# Properties predicted by machine learning for real and hypothetical materials

Calculations on LiI(100) on Ag2BaS2(0001) with ML-r2SCAN+rVV10 with HSE06 band edges yield a VBO (LiI − Ag2BaS2) of -0.79 eV.
With ML-r2SCAN+rVV10 with HSE06 band edges, we obtain for BeS(110) on SiC2N4(110) a VBO (BeS − SiC2N4) of 0.67 eV.
With ML-r2SCAN+rVV10 with HSE06 band edges, we obtain for Cu2ZnSiTe4(001) on cubic ZnS(100), lattice match 2 a VBO (Cu2ZnSiTe4 − ZnS) of 0.81 eV.
With ML-r2SCAN+rVV10 with HSE06 band edges, we obtain for P63mc CdBr2(0001) on I4/mmm Tb2O2Te(102), fit 2 (remark: 4f levels left out) a VBO (CdBr2 − Tb2O2Te) of -3.95 eV.
With ML-r2SCAN+rVV10 with HSE06 band edges, we obtain for ZnSb(100) on Cu2CdGeSe4(001) a VBO (ZnSb − Cu2CdGeSe4) of 0.21 eV.
With ML-r2SCAN+rVV10 with HSE06 band edges, we obtain for I41/a BaWO4(101) on Fm-3m SrS(100) a VBO (BaWO4 − SrS) of -2.66 eV.
Calculations on Se(10-10) on Na2S(110) with ML-r2SCAN+rVV10 with HSE06 band edges yield a VBO (Se − Na2S) of 0.75 eV.
With ML-r2SCAN+rVV10 with HSE06 band edges, we obtain for TiPtGe(110) on SrBi2O4(100) a VBO (TiPtGe − SrBi2O4) of 2.82 eV.
Calculations on SrS(100) on Sr2In2O5(100) with ML-r2SCAN+rVV10 with HSE06 band edges yield a VBO (SrS − Sr2In2O5) of -0.69 eV.
With ML-r2SCAN+rVV10 with HSE06 band edges, we obtain for CsICl2(11-20) on PbS(100) a VBO (CsICl2 − PbS) of -2.25 eV.
With ML-r2SCAN+rVV10 with HSE06 band edges, we obtain for ZnO(11-20) on PrN(100) (remark: 4f levels left out) a VBO (ZnO − PrN) of -1.69 eV.
With ML-r2SCAN+rVV10 with HSE06 band edges, we obtain for CeO2(111) on CaZnF4(112) a VBO (CeO2 − CaZnF4) of 2.22 eV.
With ML-r2SCAN+rVV10 with HSE06 band edges, we obtain for Fm-3m HgF2(111) on Cccm SrGa2Te4(110), fit 2 a VBO (HgF2 − SrGa2Te4) of -2.46 eV.
Calculations on K2PtCl4(100) on Sr3V2O8(0001) with ML-r2SCAN+rVV10 with HSE06 band edges yield a VBO (K2PtCl4 − Sr3V2O8) of 0.46 eV.
Calculations on NaNO3(10-14) on CuGaSe2(101) with ML-r2SCAN+rVV10 with HSE06 band edges yield a VBO (NaNO3 − CuGaSe2) of -3.45 eV.
Calculations on P63/mmc YSF(10-10) on Imma SiB3(110) with ML-r2SCAN+rVV10 with HSE06 band edges yield a VBO (YSF − SiB3) of -1.71 eV.